Surrogate-model predictions

crystal; symmetry; system; theory; result
alpha-quartz GeO₂; P3₁21; hafnium–antimony complex (Hf_Ge–Sb_Ge); ML-DFT-HSE06; binding energy for neutral pair from neutral constituents (energy released on pairing) 0.18 eV
zinc-blende InP; F-43m; F on P's site next to N on P's site; ML-predicted DFT-HSE06; binding energy for F_P⁺² + N_P⁰ → (F_P-N_P)⁺² (energy released on pairing) 0.23 eV
monoclinic Ga₂O₃; -; nickel–oxygen complex (Ni_Ga–Oᵢ); estimated DFT-HSE06; binding energy for Ni_Ga⁻¹ + Oᵢ⁻² → (Ni_Ga-Oᵢ)⁻³ (energy released on pairing) -0.34 eV
beta-N₄Si₃; -; carbon–iron complex (C_Si–Feᵢ); ML-predicted DFT-HSE06; binding energy for Fermi level in the middle of the gap (energy released on pairing) 1.53 eV
rhombohedral AlLaO₃; -; barium–tin complex (Ba_La–Sn_La); surrogate DFT-HSE06; binding energy for Ba_La⁻¹ + Sn_La⁻¹ → (Ba_La-Sn_La)⁻² (energy released on pairing) -0.02 eV
monoclinic HfO₂; P2₁/c; cadmium–oxygen complex (Cd_Hf–Oᵢ); ML-estimated DFT-HSE06; binding energy for Cd_Hf⁰ + Oᵢ⁺¹ → (Cd_Hf-Oᵢ)⁺¹ (energy released on pairing) 1.17 eV
alpha-quartz O₂Si; P3₂21; antimony–copper complex (Sb_Si–Cuᵢ); estimated DFT-HSE06; binding energy for Sb_Si⁺¹ + Cuᵢ⁺² → (Sb_Si-Cuᵢ)⁺³ (energy released on pairing) -1.88 eV
3C-CSi; F4̄3m; arsenic–chlorine complex (As_C–Cl_C); ML-estimated DFT-HSE06; binding energy for Fermi level at the valence band maximum (energy released on pairing) -1.34 eV
GaN; -; calcium–selenium complex (Ca_Ga–Se_N); ML-DFT-HSE06; binding energy for Ca_Ga⁻¹ + Se_N⁺¹ → (Ca_Ga-Se_N)⁰ (energy released on pairing) 0.4 eV
Si; -; fluorine–selenium complex (F_Si–Se_Si); ML-predicted DFT-HSE06; binding energy for F_Si⁰ + Se_Si⁰ → (F_Si-Se_Si)⁰ (energy released on pairing) 2.7 eV
sinoite (N₂OSi₂); -; tin–tellurium complex (Sn_Si–Te_N); surrogate DFT-HSE06; binding energy for Sn_Si⁰ + Te_N⁺² → (Sn_Si-Te_N)⁺² (energy released on pairing) 0.54 eV
HfZrO4; Pc; La on Zr's site next to Si on O's site, an ordered alloy; surrogate DFT-HSE06; binding energy for neutral pair from neutral constituents (energy released on pairing) 2.93 eV
hexagonal BN; -; fluorine–yttrium complex (F_N–Y_B); surrogate DFT-HSE06; binding energy for neutral pair from neutral constituents (energy released on pairing) 2.79 eV
2H-MoS₂; P6₃/mmc; niobium–niobium complex (Nb_Mo–Nb_Mo); ML-DFT-HSE06; binding energy for neutral pair from neutral constituents (energy released on pairing) -0.53 eV
O₄SiZr; I4₁/amd; lutetium–yttrium complex (Lu_Si–Y_Zr); surrogate DFT-HSE06; binding energy for Lu_Si⁺¹ + Y_Zr⁻¹ → (Lu_Si-Y_Zr)⁰ (energy released on pairing) 0.53 eV
m-O₂Zr; -; copper–chromium complex (Cu_Zr–Crᵢ); ML-predicted DFT-HSE06; binding energy for Cu_Zr⁻¹ + Crᵢ⁺² → (Cu_Zr-Crᵢ)⁺¹ (energy released on pairing) 2.6 eV